{"compound": "CuHgAlTe3", "space_group": "Cm", "system": "at 300 K", "method": "ML-r²SCAN+rVV10", "CV [MJ/(m³ K)]": 1.3}
{"compound": "BaAl2GeS6", "space_group": "P1", "system": "calculated at 300 K", "method": "ML-r2SCAN", "CV [MJ/(m³ K)]": 1.5}